Estimates, from a fitted model

Columns: ML-estimated θ_D [kelvin]; ML-estimated energy of formation [eV/atom]
Y₃Sb₅Au₆, 176 -0.62
LaP₂Ir₂, 302 -1.08
SrLu₂ (Fd3̄m, no. 227), 153 -0.01
TbScFe₂O₈, 492 -2.39
Ti2Al2S7, 336 -1.38
HfGeAu, 276 -0.59
VAu₂Sn, 156 -0.13
ZrNi₂Ge, 340 -0.70